Estimated by a model fitted to DFT

Task: estimate the ML-HSE06 result for B at a site normally held by In with an interstitial Cr atom as its nearest neighbour in zinc-blende InP.
Answer: reaction energy gain for B_In(0) + Cr_i(0) → B_In–Cr_i(0) 0.29 eV

Task: estimate the surrogate HSE06 result for a chlorine atom occupying a silicon site paired with substitutional sulfur on the carbon sublattice in 4H-SiC.
Answer: charge-conserving binding energy for Cl_Si(-1) + S_C(+2) → Cl_Si–S_C(+1) 2.58 eV

Q: What does ML-HSE06 give for the Lu_Hf-Sc_Hf complex in HfO2 (Pca21)?
A: The binding energy associated with Lu_Hf(-1) + Sc_Hf(-1) → Lu_Hf–Sc_Hf(-2) is -0.15 eV.

Task: estimate the ML-estimated HSE06 result for Cd on In's site next to Se on O's site in bixbyite In2O3 (Ia-3).
Answer: binding energy of the pair in charge state +3 2.46 eV

Q: What does ML-HSE06 give for a Ni_Ga substitution beside substitutional As on the Ga sublattice in wurtzite GaN (P63mc)?
A: The association energy for As_Ga(0) + Ni_Ga(-1) → As_Ga–Ni_Ga(-1) is 0.26 eV.

Q: What does ML-predicted HSE06 give for one B atom in place of a host Si atom as a nearest neighbour of the Na_Si substitutional defect in α-quartz SiO2?
A: The fixed-charge binding energy for B_Si(-1) + Na_Si(-2) → B_Si–Na_Si(-3) is -0.32 eV.